Q: What does ML-r²SCAN give for CdK<sub>2</sub>O<sub>2</sub> (P2<sub>1</sub>/c, #14)?
A: The static k value is 9.2.

Q: What does ML-HSE06 give for TlAlCl4 (P21/m)?
A: The predicted energy gap is 5.72 eV.

Q: What does ML-r²SCAN give for cubic GdNiSb (temperature: 300)?
A: The isotope-pure κ<sub>ph</sub> at T = 300 K, averaged over directions (BTE, r2SCAN) is 7.5 W/mK.

Q: What does ML-r2SCAN+rVV10 give for Be<sub>7</sub>Mg<sub>8</sub>S<sub>8</sub>Se<sub>8</sub>Zn (C2, #5) (temperature: 300)?
A: The isotope-pure κ<sub>ph</sub> at T = 300 K, averaged over directions (BTE, r2SCAN) is 13.4 W/mK.

Q: What does ML-r2SCAN+rVV10 give for AlGaSe<sub>2</sub>Te (Cc, #9) (temperature: 300)?
A: The isotope-pure κ<sub>ph</sub> at T = 300 K, averaged over directions (BTE, r2SCAN) is 5.1 W/mK.

Task: estimate the ML-r2SCAN+rVV10 result for 1L MoSSe (Se side down) on an In(001) electrode.
Answer: unrelaxed work of adhesion 0.41 J m⁻²

Q: What does ML-r2SCAN+rVV10 give for amorphous B<sub>16</sub>Se<sub>84</sub> (remark: a learned potential made the glass)?
A: The energy of formation is -0.09 eV/atom.

Task: estimate the ML-r2SCAN+rVV10 with HSE06 band edges result for Hg on Mg's site in Mg2HgZn2S5 (I-4m2) (remark: further charges may be stable).
Answer: trap level E<sub>t</sub> − E<sub>v</sub> (−/0) 2.72 eV

Q: What does an ML model of a learned potential give for amorphous Ga<sub>12</sub>Ge<sub>32</sub>As<sub>11</sub>S<sub>45</sub>?
A: The density (d) is 3.74 g/cc.

Task: estimate the ML model of a dielectric-dependent hybrid+SOC result for the interface of β-Al<sub>0.75</sub>In<sub>0.5</sub>Ga<sub>0.75</sub>O<sub>3</sub> with β-Al<sub>1.5</sub>In<sub>0.25</sub>Ga<sub>0.25</sub>O<sub>3</sub>, coherently strained to (001)-oriented β-Al<sub>1.5</sub>In<sub>0.5</sub>O<sub>3</sub> (remark: this method failed a lab check).
Answer: VBM of the first layer relative to the second layer 0.41 eV

Q: What does ML-r2SCAN+rVV10 give for Bi<sub>2</sub>Sr (Cmcm, #63)?
A: The incompressibility is 38.5 GPa.

Q: What does ML-r²SCAN give for SrIr4As3 (P4/mmm)?
A: The plasma frequency is 3.86 eV.

Q: What does ML-r2SCAN+rVV10 give for Ir(001) on NbN(110) (rock salt structure) (remark: this method failed a lab check)?
A: The interface separation energy is 4.62 J m⁻².

Q: What does ML-r2SCAN+rVV10 give for 1L ZrS<sub>2</sub> on a TiS<sub>2</sub> electrode?
A: The unrelaxed work of adhesion is 0.25 J m⁻².

Q: What does ML-r²SCAN give for O<sub>24</sub>Pb<sub>8</sub>TcZr<sub>7</sub> (R3, #146)?
A: The static k value is 48.6.

Task: estimate the ML-HSE06+SOC result for the interface of In<sub>0.75</sub>Ga<sub>0.25</sub>As<sub>0.5</sub>P<sub>0.5</sub> with Hg<sub>x</sub>Zn<sub>1−x</sub>Se (x = 0.625), coherently strained to (110)-oriented InP (remark: this method failed a lab check).
Answer: VBM of the first layer relative to the second layer 0.12 eV